InZn16Be15PSe31 in Cm, no. 8 was studied in ML-HSEsol, where its estimated band gap equals 2.88 eV.